As4Si61Se35 glass / ML-r2SCAN with HSE06's shift (remark: a learned potential made the glass; this method failed a lab check) / estimated Tauc optical gap: 1.65 eV
Ca0.66Zr0.34O0.684N0.437 glass / ML-r2SCAN+rVV10 (remark: a learned potential made the glass) / Young's modulus: 85 GPa
Y8RuAl3(10-10) [P63mc] / ML-r²SCAN / E_surf: 1.17 J/m²
Ir4Pt5Cu [P4/mmm] / ML-r²SCAN / plasma frequency: 6.27 eV
NaPa2UO8 [C2/m] / ML-PBE0 / total (electronic + ionic) dielectric constant: 23.3
KScF3 [R-3m] / ML-r²SCAN / shear modulus: 22.5 GPa
Pt2Te3 on AlN(10-10) / ML-r²SCAN / interfacial energy σ: 2.24 J/m²
F-43m InAs(110) on P-4m2 AlInP2(100) [zincblende (110)] / ML-r2SCAN+rVV10 with HSE06 band edges / Ev(film) - Ev(substrate): 0.56 eV
RbEuGe2O6 [C2/c] / ML-r²SCAN / effective mass of holes: 8.8 m₀
NdAsSe [Pnma], at 300 K / ML-r²SCAN / lattice thermal conductivity without isotope scattering: 5.5 W/(m K)
Al(SeO4)F [C2/c] / ML-r²SCAN / total (electronic + ionic) dielectric constant: 6.04
Mn2Rh4SnGe [P4/mmm], neutral Sn vacancy, Sn-rich / ML-r²SCAN / ΔEf: 2.61 eV
GdZn3N3 [P63/mmc] / ML-r²SCAN / total (electronic + ionic) dielectric constant: 25.3
TaTe4Cl bilayer / ML-r2SCAN+rVV10 (remark: this method failed a lab check) / energy per unit area required to separate the layers: 0.308 J/m²
Si0.62Ti0.21P0.17O1.269N0.544 glass / ML-r2SCAN with HSE06's shift (remark: a learned potential made the glass; this method failed a lab check) / estimated Tauc optical gap: 3.65 eV
Sb21Se79 glass / ML-r2SCAN with HSE06's shift (remark: a learned potential made the glass; this method failed a lab check) / estimated Tauc optical gap: 1.22 eV